Machine-learning estimates, not calculations

Crystal & Functional & Remark & Work of separation [J/m²] \\
\hline
cubic Mg$_{2}$Sn(111) covered by hexagonal ZrB$_{2}$(10-11) & surrogate r²SCAN+rVV10 & this method failed a lab check: work of separation & 1.47 \\
Fd-3m PrPt2(100) on I41/a HfGeO4(001) & surrogate r²SCAN+rVV10 & this method failed a lab check: work of separation & 1.81 \\
cubic PbS(100) covered by orthorhombic FeB(110) & surrogate r²SCAN+rVV10 & this method failed a lab check: work of separation & 1.22 \\
Cd(0001) on TaN-ended TaN(11−21) (ε-TaN structure) & surrogate r²SCAN+rVV10 & this method has passed no lab check, and failed one on pairs that react & 1.71 \\
orthorhombic IrSi(011) covered by cubic Mo(110) & surrogate r²SCAN+rVV10 & - & 4.2 \\
rhombohedral Ti$_{2}$O$_{3}$(01-12) covered by monoclinic MoO$_{2}$(100) & surrogate r²SCAN+rVV10 & - & 3.46 \\
orthorhombic Ca$_{2}$Si(001) covered by cubic Mo$_{3}$Si(100) & surrogate r²SCAN+rVV10 & this method failed a lab check: work of separation & 2.32 \\
Fm-3m K2PdCl6(100) on P-4m2 HgCdTe2(001) [zincblende (100)] & surrogate r²SCAN+rVV10 & - & 0.24 \\
Fm-3m VH2(111) on Fm-3m Pt(110) & surrogate r²SCAN+rVV10 & - & 3.38 \\
cubic TmN(100) covered by rhombohedral PtTe(0001) & surrogate r²SCAN+rVV10 & this method failed a lab check: work of separation & 0.82 \\
tetragonal Ba$_{2}$TiSi$_{2}$O$_{8}$(110) covered by cubic Cu(110) & surrogate r²SCAN+rVV10 & this method failed a lab check: work of separation & 1.26 \\
C2/m Zn2V2O7(110) on I4/mmm K2HgO2(110) & surrogate r²SCAN+rVV10 & - & 0.7 \\
orthorhombic SrHfO$_{3}$(001) covered by rhombohedral RbTmO$_{2}$(0001) & surrogate r²SCAN+rVV10 & - & 0.29 \\
rhombohedral KNO$_{3}$(11-20) covered by rhombohedral MgPSe$_{3}$(0001) & surrogate r²SCAN+rVV10 & - & 0.21 \\
cubic Co$_{2}$FeAl(110) covered by cubic NiAl(110) & surrogate r²SCAN+rVV10 & - & 4.59 \\
La(111) on CaF2(111) (fluorite structure) & surrogate r²SCAN+rVV10 & this method failed a lab check: a work of adhesion's change between two substrates & 0.58 \\
CuAu(101) on Si3N4(10−10) (α-silicon nitride structure) & surrogate r²SCAN+rVV10 & this method failed its lab check & 1.88 \\
cubic LaPd$_{3}$(111) covered by cubic MgPd(111) & surrogate r²SCAN+rVV10 & - & 2.51 \\
cubic Ir$_{3}$Ge$_{7}$(100) covered by tetragonal Ni$_{3}$P(100) & surrogate r²SCAN+rVV10 & - & 2.99 \\
rhombohedral CaCN$_{2}$(11-20) covered by monoclinic Sr$_{2}$Ru$_{3}$O$_{10}$(10-1) & surrogate r²SCAN+rVV10 & this method failed a lab check: work of separation & 1.09 \\
orthorhombic MoP$_{2}$(111) covered by orthorhombic CaAg(111) & surrogate r²SCAN+rVV10 & - & 2.07 \\
tetragonal FePt(101) covered by tetragonal Hf$_{2}$Si(001) & surrogate r²SCAN+rVV10 & - & 4.23 \\
orthorhombic ZrSi(010) covered by tetragonal TiGa$_{3}$(101) & surrogate r²SCAN+rVV10 & - & 2.64 \\
cubic ZrIr$_{3}$(100) covered by orthorhombic FeAl$_{3}$Si$_{2}$(001) & surrogate r²SCAN+rVV10 & - & 5.82 \\